Ba3CaY4O8 (space group P-6) | ML-r²SCAN | ρ: 5.5 g/cm³
NaKAgP (space group P2_1/m) | ML-r²SCAN+SOC | coefficient α of the linear-in-k spin splitting in the conduction band: 0.000 eV Å
Pt3CuAg2 (space group P-31m) | ML-r²SCAN | ħω_p,min: 5.2 eV
MnZnPdRuAu12 (space group P4/mmm) | ML-r²SCAN | worst-axis resistivity scaling figure of merit ρ_0 × λ: 15 ×10⁻¹⁶ Ω m²
SrBa2GeN (space group P4/mmm) | ML-r²SCAN | ε_2 at 3 eV excluding the intraband (Drude) term: 7.7
Ba2ZnCoO4 (space group P3_121) | ML-r²SCAN+U shifted to the HSE06 gap | real part of the refractive index for E ∥ c at 589 nm: 2.0
LiPdInO4 (space group Imma) | ML-r²SCAN | atomisation energy per atom: 4.1 eV/atom
Ba4N2ClF (space group R-3m) | ML-r²SCAN+SOC | coefficient α of the linear-in-k spin splitting in the conduction band: 0.000 eV Å